# Surrogate-model predictions for materials that may not exist (not first-principles results)

| Formula | Theory | Remark | Estimated Tauc gap [eV] |
|---|---|---|---|
| amorphous (Ti0.63Si0.31Hf0.06)O2 | ML-r2SCAN with HSE06's shift | a learned potential made the glass; this method failed a lab check | 4.28 |
| amorphous yttrium tantalum titanium oxide (Y0.6Ta0.3Ti0.1O1.85) | ML-r2SCAN with HSE06's shift | a learned potential made the glass; this method failed a lab check | 4.68 |
| amorphous Te-Se-Sb-Ba (25 at.% Se, 19 at.% Sb and 16 at.% Ba, balance Te) | ML-r2SCAN with HSE06's shift | a learned potential made the glass; this method failed a lab check | 1.09 |
| amorphous Zr16.3Hf15.6Al5.2O46N17 | ML-r2SCAN with HSE06's shift | a learned potential made the glass; this method failed a lab check | 3.61 |
| amorphous Ca75Mo25 oxide | ML-r2SCAN with HSE06's shift | a learned potential made the glass; this method failed a lab check | 4.13 |
| amorphous niobium boron oxide (Nb0.63B0.37O2.13) | ML-r2SCAN with HSE06's shift | a learned potential made the glass; this method failed a lab check | 4.28 |
| amorphous Co50Zr24Al21Ti5 oxide | ML-r2SCAN with HSE06's shift | a learned potential made the glass; this method failed a lab check | 4.13 |
| amorphous Te70La30 oxide | ML-r2SCAN with HSE06's shift | a learned potential made the glass; this method failed a lab check | 3.77 |